Surrogate-model predictions

When tetragonal HgI2(001)/orthorhombic Cu2ZnSiS4(010) is calculated with estimated r²SCAN+rVV10, the work of separation per unit area is 0.2 J/m2.
We ran estimated r²SCAN+rVV10 on hexagonal MoC(11-20)/cubic ZrIr3(110) and found that its work of separation per unit area is 5.1 J/m2.
When Fm-3m Th(100) on P4/nmm BaHCl(001) is calculated with estimated r²SCAN+rVV10 (remark: this method failed a lab check: work of separation), the work of separation per unit area is 0.5 J/m2.
We ran estimated r²SCAN+rVV10 on hexagonal Sc2O2S(0001)/rhombohedral KTbS2(10-14) and found that its work of separation per unit area is 0.5 J/m2.
We ran estimated r²SCAN+rVV10 on cubic Pd16S7(110)/rutile-type CoF2(100) (remark: this method failed a lab check: work of separation) and found that its work of separation per unit area is 0.8 J/m2.
When orthorhombic Rb2Se3(010)/chalcopyrite CaGeN2(001) is calculated with estimated r²SCAN+rVV10, the work of separation per unit area is 0.6 J/m2.
When Pm-3n W(100) on Pnma BaBr2(100) is calculated with estimated r²SCAN+rVV10 (remark: this method failed a lab check: work of separation), the work of separation per unit area is 0.9 J/m2.
We ran estimated r²SCAN+rVV10 on Rh(001) in contact with KMgF3(110) (remark: this method failed a lab check: a work of adhesion's change between two substrates) and found that its interface separation energy is 0.7 J/m2.
We ran estimated r²SCAN+rVV10 on hexagonal NiAs(10-10)/tetragonal Hf3Si2(110) and found that its work of separation per unit area is 4.2 J/m2.
When P63/mcm Hf5Al3N(0001) on Pm-3m MgAu(111) is calculated with estimated r²SCAN+rVV10, the work of separation per unit area is 3.4 J/m2.
We ran estimated r²SCAN+rVV10 on hexagonal Ti2GaC(0001)/tetragonal Ti2N(110) and found that its work of separation per unit area is 3.5 J/m2.
We ran estimated r²SCAN+rVV10 on hexagonal Re(0001)/B1 TbTe(100) and found that its work of separation per unit area is 2.2 J/m2.
When CsCl-type PrMg(111)/D8m W5Si3(110) is calculated with estimated r²SCAN+rVV10, the work of separation per unit area is 3 J/m2.
When orthorhombic Y4C5(100)/orthorhombic ZnCl2(100) is calculated with estimated r²SCAN+rVV10 (remark: this method failed a lab check: work of separation), the work of separation per unit area is 1.5 J/m2.
When R-3m B6P(10-11) on Fm-3m BaF2(110) is calculated with estimated r²SCAN+rVV10, the work of separation per unit area is 0.5 J/m2.
We ran estimated r²SCAN+rVV10 on I-42m Cu2HgSiTe4(001) on P4/nmm AgLaOS(102) and found that its work of separation per unit area is 0.6 J/m2.